Properties predicted by machine learning for known or invented materials (not simulated directly).

BaS(100)/CaF2(110) heterointerface by ML-r2SCAN+rVV10 with HSE06 band edges => valence offset (film less substrate) 4.49 eV
B2GeMg2Rh5(110) surface (space group P4/mbm, No. 127) by an ML model of the study of adsorption in HSE06 (starting from r2SCAN's structures) => adsorption energy of H by HSE06 -0.68 eV
Au(111)/single-layer WSe2 junction by ML-r2SCAN+rVV10 with HSE06 band edges (remark: this method failed a lab check) => electron barrier 0.93 eV
Al8Ge3 (space group C2/m, No. 12) by ML-DFT-r2SCAN => plasma frequency 9.00 eV
monolayer MoSSe (Se side down) on NbN(100) by ML-r2SCAN+rVV10 with HSE06 band edges (remark: this method failed a lab check) => electron barrier 0.35 eV
NbAu2 on Cd2SeTe(110) by ML-DFT-r2SCAN => interface energy 0.98 J/m²
Sc2InN3 (space group C2/c), (021) surface by ML-DFT-r2SCAN => surface energy 1.28 J/m2
SrCa3AcMg3Hg6 (space group Cmmm), (001) surface by ML-RPBE => adsorption energy of N by RPBE -0.60 eV